Machine-learning estimates, not calculations

Formula, Space group, Case, Theory, Remark, Result
alpha-quartz SiO2, P3221, Cr interstitial paired with a H_i interstitial, ML-HSE06, shallow levels aren't counted, 0/-1 thermodynamic level (from VBM) 6.6 eV
m-HfO2, -, substitutional Ni on the Hf site as a nearest neighbour of one Cd atom in place of a host Hf atom, estimated HSE06, shallow levels aren't counted, transition level for 0/-1 relative to the VBM 1.13 eV
4H-SiC, -, nearest-neighbor pair of In in place of one C atom and a B_Si substitution, estimated HSE06, shallow levels aren't counted, +1/0 level relative to the VBM 0.92 eV
m-ZrO2, -, complex of cadmium substituting for zirconium and hafnium at a zirconium site, ML-predicted HSE06, shallow levels aren't counted, transition level for +1/0 relative to the VBM 0.43 eV
"Hf0.5Zr0.5O2 in hafnia's polar orthorhombic form, with Hf and Zr in alternate (001) planes", -, complex of an Al_Zr substitution and interstitial Fe, ML-predicted HSE06, shallow levels aren't counted, ε(0/-1) − E_V 4.05 eV
diamond cubic Si, -, substitutional B dopant next to a vanadium interstitial defect, surrogate HSE06, shallow levels aren't counted, (+1/0) level relative to the valence band maximum 0.83 eV
wurtzite AlN, -, Ag_Al substitution paired with substitutional zinc on the aluminum sublattice, estimated HSE06, shallow levels aren't counted, (-1/-2) level measured from the valence band maximum 1.69 eV
cubic InP, F-43m, O at a site normally held by P in the first coordination shell of the Cl_i defect, ML-HSE06, shallow levels aren't counted, transition level above valence band (+2/0) 0.31 eV
zinc-blende GaAs, -, nearest-neighbour configuration of the Se_As substitutional defect and a single Ti atom replacing Ga, estimated HSE06, shallow levels aren't counted, E(+1/0) − E_VBM 1.33 eV
HfSiO4, I41/amd, I substituting for O and one Y atom in place of a host Hf atom on neighbouring sites, ML-predicted HSE06, shallow levels aren't counted, transition level above valence band (0/-2) 6.09 eV
hexagonal La2O3, -, Zr on La's site next to interstitial N, estimated HSE06, shallow levels aren't counted, "-1/-2 level, VBM-referenced 4.88 eV"
alpha-Al2O3, R-3c, P_Al-Sn_Al complex, ML-predicted HSE06, shallow levels aren't counted, ε(+1/-1) above the valence band maximum 5.46 eV
wurtzite BeO, P63mc, complex of Zr replacing a Be atom and a Zr_Be substitution, ML-estimated HSE06, shallow levels aren't counted, ε(0/-1) − E_V 8.32 eV
β-Ga2O3, -, substitutional Mo on the Ga sublattice paired with Y in place of one Ga atom, ML-estimated HSE06, shallow levels aren't counted, E(+2/+1) − E_VBM 2.03 eV
cubic Y2O3, -, complex of Fe replacing an Y atom and a Te atom occupying an O site, estimated HSE06, shallow levels aren't counted, ε(+1/0) − E_V 1.9 eV
wurtzite GaN, -, Mo occupying one Ga site paired with one Fe atom in place of a host Ga atom at nearest-neighbour distance, estimated HSE06, shallow levels aren't counted, +3/+2 ionization level above the VBM 0.64 eV
diamond, -, nearest-neighbor pair of Si on the C site and a Nb_C substitution, ML-HSE06, shallow levels aren't counted, transition level above valence band (0/-1) 4.28 eV
bixbyite In2O3, Ia-3, Cd in place of one In atom next to substitutional Ga on the In sublattice, surrogate HSE06, shallow levels aren't counted, +1/0 level relative to the VBM 0.45 eV
α-CaF2, -, Zr on the Ca site paired with interstitial C, ML-predicted HSE06, shallow levels aren't counted, ε(-1/-2) above the valence band maximum 9.18 eV
bulk hexagonal BN, -, single Na atom replacing B in the first coordination shell of the P-on-N substitution, estimated HSE06, shallow levels aren't counted, 0/-1 thermodynamic level (from VBM) 2.95 eV
β-Si3N4, -, nearest-neighbor pair of P substituting for Si and substitutional Hf on the Si sublattice, estimated HSE06, shallow levels aren't counted, thermodynamic charge transition level (+1/-1) from the valence band 3.63 eV
fluorite CeO2, -, 1NN complex of the Mg-on-Ce substitution with interstitial Cr, ML-estimated HSE06, shallow levels aren't counted, E(-1/-2) − E_VBM 3.44 eV